Surrogate-model predictions for known or invented materials (not simulated directly)

## ordered K₁.₅Rb₁.₅Hf₀.₅Zr₀.₅O₄ (Pmn2₁)
ML-DFT (r2SCAN) results
electron effective mass m*: 1.1 m_0

## Sb(0001) on top of Sr-terminated SrZrO₃(101) (orthorhombic perovskite type)
ML-r²SCAN+rVV10 with HSE06 band edges results
electron injection barrier: 3.1 eV

## trigonal MgBr₂(0001)/monoclinic InTaO₄(010) interface
ML-r²SCAN+rVV10 results
remark: this method failed a lab check
ideal work of separation (W_sep): 0.3 J/m^2

## ScPd–H-terminated diamond(001) interface
ML-r²SCAN with HSE06 band edges results
remark: this method failed a lab check
electron injection barrier: 4.4 eV

## amorphous Ga47La44Mg9 oxide
ML-hybrid DFT (HSE06) results
remark: a learned potential made the glass
predicted Eg (with band tails): 4.7 eV

## La2 O3 (R3̄c)
ML-DFT (r2SCAN) results
remark: without LO-TO splitting
top zone-centre optical mode: 513 cm⁻¹

## Hf8AlBi2N5 (R-3m)
ML-DFT (r2SCAN) results
formation energy per atom: -1.2 eV/atom

## Ge1 K1 Rh1 S3 Se1 (R3̄), neutral sulfur vacancy defect, in the sulfur-rich limit
ML-DFT (r2SCAN) results
defect formation enthalpy ΔHf: 1.9 eV

## SrCaZn2O4 (P21/m), Hf on Sr's site
ML-DFT (r2SCAN) results
remark: further charges may be stable
donor level (0/+) above Ev: 3.6 eV

## Fe₃Bi electrode on a-HfO₂, interfacial oxygen 2 nm⁻²
ML-DFT (r2SCAN) results
remark: a learned potential made the glass; this method failed a lab check
effective workfunction Φ_eff: 4.6 eV

## Si₃₀.₁Bi₅.₃Y₂.₇O₄₁.₅N₂₀.₄ glass
ML-r²SCAN+rVV10 results
remark: a learned potential made the glass
E: 106 GPa

## Cd1 F4 K2 (Pbam)
ML-DFT (r2SCAN) results
electron effective mass m*: 0.6 m_0

## KTaO₃/NaSbO₃ heterojunction grown on SrTiO₃(001)
an ML model of a dielectric-dependent hybrid with spin–orbit coupling results
remark: this method failed a lab check
band offset VBM(KTaO₃) − VBM(NaSbO₃): 0.5 eV

## InAlVF6 (P312), at 300 K
ML-r²SCAN+U results
κ_lat without phonon-isotope scattering: 1.3 W m-1 K-1

## Bi1 Hf1 (P4/nmm)
ML-r²SCAN, quasi-harmonic to first order results
mean linear thermal expansion coefficient at room temperature from r2SCAN: 13 ×10⁻⁶ K⁻¹

## Al1 Ba3 F1 H1 N1 O3 (Pnma), (001) surface plane
ML-r²SCAN+rVV10 results
ionisation energy: 3.2 eV

## La8 N1 P3 Se4 (R3̄m)
ML-r²SCAN+rVV10 results
bare plasma frequency ωpl: 3.3 eV

## Cu2 Sc1 Si2 (I4/mmm)
ML-DFT (r2SCAN) results
predicted bandgap energy: 0.0 eV

## Cd1 N3 Ta4 (Pm3̄m)
ML-r²SCAN, from the Fermi surface results
mean plasma frequency: 6.5 eV

## Nb12SnGe3 (Fm-3), (312) surface
ML-DFT (r2SCAN) results
electron work function: 3.8 eV

## Bi5 Sn1 Sr8 (I4̄), (100) surface plane
ML-r²SCAN+rVV10 results
electron work function: 3.2 eV

## half-Heusler YPtSb(110)/α-B₆O(011̄2) interface, fit 2
ML-r²SCAN+rVV10 results
remark: this method failed a lab check
ideal work of separation (W_sep): 2.4 J/m^2

## Mo(110) on top of LaGaO₃(010) (orthorhombic perovskite type)
ML-r²SCAN+rVV10 with HSE06 band edges results
electron injection barrier: 2.1 eV

## BiIn(AsO4)2 (I-4), at 300 K
ML-DFT (r2SCAN) results
κ_lat without phonon-isotope scattering: 2.2 W m-1 K-1

## Fm-3m Au(100) on Fm-3m LiI(100)
ML-r²SCAN+rVV10 with HSE06 band edges results
remark: this method failed a lab check
electron injection barrier: 3.1 eV

## amorphous SiO2/HfO2 with an oxide layer of 75% Ba and 25% Li
ML-DFT (r2SCAN) results
remark: a learned potential made the glass; this method failed a lab check; the HfO2 is largely crystalline
gate threshold voltage shift: -1.30 V

## orthorhombic Pt₂Ge₃(100)/orthorhombic LaAsTe(101) contact
ML-r²SCAN+rVV10 with HSE06 band edges results
remark: this method failed a lab check
electron injection barrier: 0.2 eV

## In1 S6 Ti3 (P6̄2m)
ML-DFT (r2SCAN) results
predicted bandgap energy: 0.0 eV

## rhombohedral PrAlO₃(0001) grown on orthorhombic PtGeSe(010)
ML-r²SCAN+rVV10 with HSE06 band edges results
remark: 4f levels left out
band offset VBM(PrAlO₃) − VBM(PtGeSe): -2.0 eV

## P4/nmm LaOCl(001) on Fm-3m TmN(100)
ML-r²SCAN+rVV10 with HSE06 band edges results
remark: 4f levels left out
band offset VBM(LaOCl) − VBM(TmN): -4.2 eV

## CoAl(110) on top of Ti-terminated Ti₂AlN(0001) (211 MAX type)
ML-r²SCAN+rVV10 results
remark: this method failed a lab check
separation work: 5.0 J/m^2

## amorphous As68Te32
ML-hybrid DFT (HSE06) results
remark: a learned potential made the glass
predicted E_gap (excl. tail states): 1.4 eV